Surrogate-model predictions

Formula & Theory & Remark & Work of separation [J m-2] \\
\hline
Au(100)/Sr3Sn2O7(100) interface & ML-predicted r²SCAN+rVV10 & this method failed a lab check: work of separation & 0.82 \\
Fm-3m Ir(111) on I41/amd BaCu2O2(100) & ML-predicted r²SCAN+rVV10 & this method failed a lab check: work of separation & 1.67 \\
CoB(110)/Li2PdO2(001) interface & ML-predicted r²SCAN+rVV10 & this method failed a lab check: work of separation & 1.67 \\
MoGe2(101)/PtAl(100) interface & ML-predicted r²SCAN+rVV10 & - & 2.5 \\
Sr-terminated orthorhombic perovskite-type SrZrO3(010) covered by Li(110) & ML-predicted r²SCAN+rVV10 & this method failed a lab check: a work of adhesion's change between two substrates & 0.92 \\
TiO2(101) (P4_2/mnm)/La4Ti3O12(01-12) interface & ML-predicted r²SCAN+rVV10 & - & 1.49 \\
Tl(10-11)/cubic ZrO2(110) interface & ML-predicted r²SCAN+rVV10 & this method failed a lab check: work of separation & 0.59 \\
NbSe2(0001)/Ti2O(0001) interface & ML-predicted r²SCAN+rVV10 & - & 3.17 \\
cubic perovskite-type SrMoO3(110) covered by Ag(111) & ML-predicted r²SCAN+rVV10 & this method has passed no lab check, and failed one on pairs that react & 1.01 \\
Fm-3m Ni(111) on R3m NiS(10-11) & ML-predicted r²SCAN+rVV10 & - & 2.6 \\
HoHg(100)/WC(10-11) interface & ML-predicted r²SCAN+rVV10 & - & 3.69 \\
V5Si3(100)/Rb2CaH4(001) interface & ML-predicted r²SCAN+rVV10 & this method failed a lab check: work of separation & 0.74 \\